Machine-learning estimates for known or invented materials

We ran ML-r2SCAN meta-GGA on the Au_Y–Y_Au double antisite in cubic Y$_{5}$Au$_{24}$ (space group I$\bar{4}$3m) (charge: 0) and found that its formation energy of a pair of neighbouring anti-site defects is 1.53 eV. When the Mg_Bi–Bi_Mg double antisite in monoclinic BaMgBiF$_{7}$ (space group C2/c) (charge: 0) is calculated with ML-r2SCAN meta-GGA, the formation energy of a pair of neighbouring anti-site defects is 1.10 eV. We ran ML-r2SCAN meta-GGA on paired V-on-Fe and Fe-on-V antisites in monoclinic V$_{10}$Fe (space group C2/m) (charge: 0) and found that its formation energy of a pair of neighbouring anti-site defects is -0.01 eV. We ran ML-r2SCAN meta-GGA on the Ga_Co–Co_Ga double antisite in monoclinic UCo$_{2}$Ga (space group P2$_{1}$/m) (charge: 0) and found that its formation energy of a pair of neighbouring anti-site defects is 0.76 eV. We ran ML-r2SCAN meta-GGA on Pd and Zn on each other's sites in Rh4ZnPd (space group C2/m) (charge: 0) and found that its formation energy of a pair of neighbouring anti-site defects is -0.04 eV. We ran ML-r2SCAN meta-GGA on the Al_W–W_Al double antisite in tetragonal Al$_{2}$WO$_{6}$ (space group P4$_{2}$/mnm) (charge: 0) and found that its formation energy of a pair of neighbouring anti-site defects is 1.60 eV. We ran ML-r2SCAN meta-GGA on the In_Y–Y_In double antisite in cubic YIn$_{3}$ (space group Pm$\bar{3}$m) (charge: 0) and found that its formation energy of a pair of neighbouring anti-site defects is 2.20 eV. We ran ML-r2SCAN meta-GGA on Sc and Pt on each other's sites in ScPtGaSi (space group Cmc21) (charge: 0) and found that its formation energy of a pair of neighbouring anti-site defects is 2.93 eV. When paired Ni-on-V and V-on-Ni antisites in tetragonal V$_{2}$CrNi$_{9}$ (space group P4/mmm) (charge: 0) is calculated with ML-r2SCAN meta-GGA, the formation energy of a pair of neighbouring anti-site defects is 0.28 eV. When the Pd_Ru–Ru_Pd double antisite in hexagonal TiRuPd (space group P6$_{3}$/mmc) (charge: 0) is calculated with ML-r2SCAN meta-GGA, the formation energy of a pair of neighbouring anti-site defects is -0.06 eV. We ran ML-r2SCAN meta-GGA on the Al_S–S_Al double antisite in orthorhombic Al$_{3}$S (space group Pmmn) (charge: 0) and found that its formation energy of a pair of neighbouring anti-site defects is 1.28 eV. When the Hg_Zn–Zn_Hg double antisite in triclinic ordered Hg$_{0.125}$Zn$_{1.875}$TaN$_{3}$ (space group P1) (charge: 0) is calculated with ML-r2SCAN meta-GGA, the formation energy of a pair of neighbouring anti-site defects is 0.42 eV. We ran ML-r2SCAN meta-GGA on V and Ti on each other's sites in Ti8VBi2 (space group C2/m) (charge: 0) and found that its formation energy of a pair of neighbouring anti-site defects is -0.06 eV. When the Ga_W–W_Ga double antisite in hexagonal WGa$_{3}$ (space group P6$_{3}$/mmc) (charge: 0) is calculated with ML-r2SCAN meta-GGA, the formation energy of a pair of neighbouring anti-site defects is 2.39 eV. We ran ML-r2SCAN meta-GGA on the Zr_Nb–Nb_Zr double antisite in cubic NbZr$_{3}$ (space group Pm$\bar{3}$m) (charge: 0) and found that its formation energy of a pair of neighbouring anti-site defects is 0.08 eV. We ran ML-r2SCAN meta-GGA on the As_Mo–Mo_As double antisite in hexagonal Mo$_{2}$CAs (space group P6$_{3}$/mmc) (charge: 0) and found that its formation energy of a pair of neighbouring anti-site defects is 5.94 eV. When Sr and Pd on each other's sites in SrMgPd2 (space group R-3m) (charge: 0) is calculated with ML-r2SCAN meta-GGA, the formation energy of a pair of neighbouring anti-site defects is 3.20 eV. We ran ML-r2SCAN meta-GGA on Zn and Ni on each other's sites in Ni2PtZn (space group Fm-3m) (charge: 0) and found that its formation energy of a pair of neighbouring anti-site defects is 0.21 eV. When the In_Hf–Hf_In double antisite in orthorhombic Hf$_{7}$ScIn$_{4}$S$_{16}$ (space group Cmcm) (charge: 0) is calculated with ML-r2SCAN meta-GGA, the formation energy of a pair of neighbouring anti-site defects is 1.87 eV. When Ag and Mg on each other's sites in Ba2Ag2MgO2Se2 (space group I4/mmm) (charge: 0) is calculated with ML-r2SCAN meta-GGA, the formation energy of a pair of neighbouring anti-site defects is 1.42 eV. When the Ga_Cr–Cr_Ga double antisite in hexagonal chromium gallium carbide (space group P6$_{3}$/mmc) (charge: 0) is calculated with ML-r2SCAN meta-GGA, the formation energy of a pair of neighbouring anti-site defects is 2.62 eV. When the Ru_Sn–Sn_Ru double antisite in cubic Ba$_{6}$RuSn$_{2}$ (space group Fm$\bar{3}$m) (charge: 0) is calculated with ML-r2SCAN meta-GGA, the formation energy of a pair of neighbouring anti-site defects is 2.37 eV. When the Fe_Mg–Mg_Fe double antisite in monoclinic MgFeF$_{4}$ (space group C2/c) (charge: 0) is calculated with ML-r²SCAN+U, the formation energy of a pair of neighbouring anti-site defects is -0.01 eV. We ran ML-r2SCAN meta-GGA on Pb and Tm on each other's sites in Pb2TmSbO6 (space group C2/m) (charge: 0) and found that its formation energy of a pair of neighbouring anti-site defects is 1.12 eV.